Ca2AuMg5 [Cmcm] | ML-r2SCAN | resistivity–mean free path product along the best axis 14 ×10⁻¹⁶ Ω m²
La6AuPt5 [Cmmm] | ML-r2SCAN | resistivity–mean free path product along the best axis 12 ×10⁻¹⁶ Ω m²
Ni3AsPd42Pt2 [Amm2] | ML-r2SCAN | resistivity–mean free path product along the best axis 11 ×10⁻¹⁶ Ω m²
ThMg5CuPd [P63mc] | ML-r2SCAN | resistivity–mean free path product along the best axis 15 ×10⁻¹⁶ Ω m²
La12Fe4GeC [Pnnm] | ML-r2SCAN | resistivity–mean free path product along the best axis 46 ×10⁻¹⁶ Ω m²
ZrLa2 [P6_422] | ML-r2SCAN | resistivity–mean free path product along the best axis 18 ×10⁻¹⁶ Ω m²
Mg2Ni3PdSb4 [P-4m2] | ML-r2SCAN | resistivity–mean free path product along the best axis 14 ×10⁻¹⁶ Ω m²
ZrBeAu2 [Pmmn] | ML-r2SCAN | resistivity–mean free path product along the best axis 11 ×10⁻¹⁶ Ω m²
Y2IrAuIn4 [Amm2] | ML-r2SCAN | resistivity–mean free path product along the best axis 16 ×10⁻¹⁶ Ω m²
Hf2Ag2Au15 [R-3m] | ML-r2SCAN | resistivity–mean free path product along the best axis 15 ×10⁻¹⁶ Ω m²
NiCu2AsN [Cmcm] | ML-r2SCAN | resistivity–mean free path product along the best axis 11 ×10⁻¹⁶ Ω m²
YTiC2 [P6_3/mmc] | ML-r2SCAN | resistivity–mean free path product along the best axis 14 ×10⁻¹⁶ Ω m²
Sr2Mg3AgPd [Amm2] | ML-r2SCAN | resistivity–mean free path product along the best axis 14 ×10⁻¹⁶ Ω m²
Co6Al5Si [Cmmm] | ML-r2SCAN | resistivity–mean free path product along the best axis 13 ×10⁻¹⁶ Ω m²
Pd2TiAl [P4/mmm] | ML-r2SCAN | resistivity–mean free path product along the best axis 10 ×10⁻¹⁶ Ω m²
RhCrPt2 [Cmmm] | ML-r2SCAN | resistivity–mean free path product along the best axis 6.2 ×10⁻¹⁶ Ω m²
HfVCrRu [P4mm] | ML-r2SCAN | resistivity–mean free path product along the best axis 12 ×10⁻¹⁶ Ω m²
Y6NaTe5 [P321] | ML-r2SCAN+rVV10 | resistivity–mean free path product along the best axis 31 ×10⁻¹⁶ Ω m²
ScAlNi6 [P4/mmm] | ML-r2SCAN | resistivity–mean free path product along the best axis 13 ×10⁻¹⁶ Ω m²
Sr2Ga4Fe2PdPt3 [P-3m1] | ML-r2SCAN | resistivity–mean free path product along the best axis 15 ×10⁻¹⁶ Ω m²
Mg3Ga4Sn2 [P-62m] | ML-r2SCAN | resistivity–mean free path product along the best axis 11 ×10⁻¹⁶ Ω m²
Sn5MgAl2 [I4/mmm] | ML-r2SCAN | resistivity–mean free path product along the best axis 8 ×10⁻¹⁶ Ω m²
Sr8Mg2Pd [C2/m] | ML-r2SCAN | resistivity–mean free path product along the best axis 27 ×10⁻¹⁶ Ω m²
Y4CBiSb [Cmcm] | ML-r2SCAN+rVV10 | resistivity–mean free path product along the best axis 22 ×10⁻¹⁶ Ω m²
YBi2VAs4 [P2/m] | ML-r2SCAN | resistivity–mean free path product along the best axis 28 ×10⁻¹⁶ Ω m²
SrV3P2 [C2/m] | ML-r2SCAN | resistivity–mean free path product along the best axis 21 ×10⁻¹⁶ Ω m²
ScPdAl6 [P2] | ML-r2SCAN | resistivity–mean free path product along the best axis 17 ×10⁻¹⁶ Ω m²
La4Bi3As [R3m] | ML-r2SCAN+rVV10 | resistivity–mean free path product along the best axis 244 ×10⁻¹⁶ Ω m²
Ca3Co3Ge [Cmcm] | ML-r2SCAN | resistivity–mean free path product along the best axis 17 ×10⁻¹⁶ Ω m²
Sc4ZrN5 [I4/mmm] | ML-r2SCAN | resistivity–mean free path product along the best axis 21 ×10⁻¹⁶ Ω m²
LaHfAl [P-3m1] | ML-r2SCAN | resistivity–mean free path product along the best axis 16 ×10⁻¹⁶ Ω m²
Nb3Cu [Cmmm] | ML-r2SCAN | resistivity–mean free path product along the best axis 6.2 ×10⁻¹⁶ Ω m²